Properties predicted by machine learning for materials that may not exist.

Li2Ti6O13 (C2/m), at 300 K
functional: ML-DFT-r2SCAN
heat capacity weighted anharmonic linewidth percent of frequency: 3.84

V3Ru5 (Cmmm)
functional: ML-DFT-r2SCAN
transverse sound speed: 3.55 km/s

TmVO4 (Cmcm)
functional: ML-DFT-r2SCAN
electron Frohlich coupling: 3.03

Cs2TlCeBr6 (P21/c)
functional: ML-r2SCAN+U
predicted band gap with spin-orbit coupling: 2.10 eV

C10H12La2O16 (P21/c)
functional: ML-r2SCAN + spin-orbit coupling
conduction spin splitting: 0.0 meV

Ba3Sr9Hf8Ti4O36 (P-3m1)
functional: ML-r2SCAN shifted to the HSE06 gap
onset of direct absorption at 10 per μm: 4.92 eV

Rb2Te3O8(BrO3)4 (P-1)
functional: ML-r2SCAN shifted to the HSE06 gap + spin-orbit coupling
refractive index at long wavelengths: 1.79

Si3Cr2Se2 (Immm)
functional: ML-DFT-r2SCAN
reflectance (550 nm): 44.3 %

GaAlS3 (Cmc21)
functional: ML-r2SCAN+rVV10 and r2SCAN
elastic constant (C44): 11.3 GPa

Cu2IrO4 (C2/m)
functional: ML-DFT-r2SCAN
strongest infrared line's intensity: 958 km/mol

ordered Y2Te1.5Se1.5 (Cm)
functional: ML-r2SCAN+rVV10 and r2SCAN
hole polaron binding: 28 meV

NaCaAgF4 (Cmmm)
functional: ML-DFT-r2SCAN
r2SCAN gap without the coupling: 2.70 eV